Rough figures, taken from calculations and perturbed at random.

For a system consisting of H_i–O_i in monoclinic zirconium dioxide (P21/c, no. 14), the approximate hybrid DFT (HSE06) metastable (2-/3-) CTL above the VBM is 3.23 eV.
The binding energy of the complex (positive means attraction) for neutral defects for Mg_Hf–Sc_Hf in monoclinic hafnia (P21/c, no. 14), according to approximate hybrid DFT (HSE06), is about 1.17 eV.
The value we adopt for the approximate DFT (r2SCAN) lowest energy found relative to the nearest-neighbour configuration for defects 4.89 Å apart in charge state -2 of La on Hf's site next to N on O's site in HfSiO4 (I41/amd) is -0.5 eV.
Checked the approximate hybrid DFT (HSE06) binding energy of the complex (positive means attraction) for (Be_C-H_i)^{0} formed from Be_C^{1-} + H_i^{1+} for Be_C–H_i in cubic carbon (Fd-3m, no. 227) and got about 3.4 eV.
If approximate HSE06+SOC is used for the SiGe (Ge fraction 0.96875)–AlAsSb (Sb fraction 0.125) heterointerface (substrate: GaAs(110)) (remark: this method failed a lab check: barrier for electrons), the resulting conduction band lineup (AlAs0.875Sb0.125 measured from Si0.03125Ge0.96875) is about -0.27 eV.
In approximate DFT (r2SCAN), the monovacancy formation energy associated with diffusion of Mo-site Ru via Mo vacancies in cubic molybdenum (Im-3m, no. 229, bcc) is 2.99 eV.
What does approximate DFT (r2SCAN) give for the upper-bound migration barrier for 3D percolation of diffusion of interstitial P in hexagonal gallium nitride (P63mc, no. 186, wurtzite, 3+ charge state)? 1.66 eV.
With the approximate DFT (r2SCAN) functional, the segregation energy at the most favourable site for tungsten containing dissolved lithium at 700 kelvin works out to -1.39 eV.
For the energy of partitioning from InP into In0.5Al0.5As of carbon sitting on arsenic or phosphorus sites where the In0.5Al0.5As layer meets the underlying InP(001) (1.43×10¹⁴ cm⁻²), approximate hybrid DFT (HSE06) yields about -0.6 eV.
The approximate r2SCAN (Ansatz, on a learned potential's structure, mesh ang: 32) data give the GB segregation energy E_seg per defect for a Σ9(114) copper bicrystal with a substitutional sulfur impurity at the small-volume boundary site as -0.21 eV.
